# Machine-learning estimates for real and hypothetical materials

At the ML-r²SCAN level, InCo3 (Pm-3m) shows a vibrational free energy (50 K) of 29.7 meV/atom.
According to ML-r2SCAN+rVV10, Ba4BiPO (I4mm) has an estimated least direct gap of 0.84 eV.